Compound  Space group  Theory  low-frequency dielectric constant
CuInGeTe4  No. 82  ML-r2SCAN and r2SCAN+rVV10  14.9
Sr2MgB6O12  R-3  ML-DFT-r2SCAN  7.0
KIrSeS  No. 2  ML-r2SCAN+rVV10  10.9
BiSeBr  No. 62  ML-r2SCAN and r2SCAN+rVV10  33.2
C17H14ClNO5  No. 2  ML-r2SCANh  4.08
Ti6V4Zn3O21 (titanium vanadium zinc oxide)  No. 2  ML-r2SCAN+U and HSE06  25.7
PrSeF  No. 129  ML-DFT-r2SCAN  16.2
HoWO4Cl  C2/m  ML-DFT-r2SCAN  8.4
P5H6BiCl4As  No. 9  ML-r2SCAN and r2SCAN+rVV10  6.8
BaZn(O2)2  I-42d  ML-DFT-r2SCAN  11.5
GaAl2BN4  No. 4  ML-PBE0  9.6
Ca3InSbRuO9  No. 147  ML-DFT-r2SCAN  16.3
K2FeGeO4  No. 2  ML-r2SCAN+U and HSE06  8.3
Be2NiO3 (beryllium nickel oxide)  No. 131  ML-r2SCANh  7.5
BaCaV2O7  R-3c  ML-DFT-r2SCAN  11.0
La2WO6 (lanthanum tungsten oxide)  No. 3  ML-r2SCANh  22.5
Ca2TmGaS5 (calcium thulium gallium sulfide)  No. 36  ML-DFT-r2SCAN  15.0
TmIO5  No. 15  ML-DFT-HSE06  13.1
Cd6TeO6F6  No. 148  ML-DFT-r2SCAN  11.5
Cu3Ta2O8 (copper tantalum oxide)  No. 2  ML-r2SCAN and HSE06  13.8
TaC6N2H4I2  No. 4  ML-r2SCAN+rVV10 and HSE06  5.12
Ca5PbS6 (calcium lead sulfide)  No. 12  ML-r2SCAN and r2SCAN+rVV10  17.3
Cu2NiF8 (copper nickel fluoride)  No. 5  ML-r2SCAN+U+rVV10 and HSE06  6.9
Li2Sc2HfS6 (lithium scandium hafnium sulfide)  No. 12  ML-r2SCAN and HSE06  21.0